{"compound": "P-31m Ta2N(10-10) on I-4 ZnGa2S4(100)", "method": "ML-r2SCAN+rVV10 with HSE06 band edges", "remark": "this method failed a lab check", "electron Schottky barrier [eV]": 1.4}
{"compound": "cubic MgAg(100) deposited on orthorhombic Sc₂Se₃(001)", "method": "ML-r2SCAN+rVV10 with HSE06 band edges", "remark": "this method failed a lab check", "electron Schottky barrier [eV]": 0.2}
{"compound": "hexagonal Zr₂InN(0001) deposited on monoclinic Ga₂O₃(100)", "method": "ML-r2SCAN+rVV10 with HSE06 band edges", "remark": "this method failed a lab check", "electron Schottky barrier [eV]": 0.0}
{"compound": "TiSi₂(001) (Fddd) deposited on monoclinic Bi₂Se₃O₁₀(100)", "method": "ML-r2SCAN+rVV10 with HSE06 band edges", "remark": "this method failed a lab check", "electron Schottky barrier [eV]": 1.4}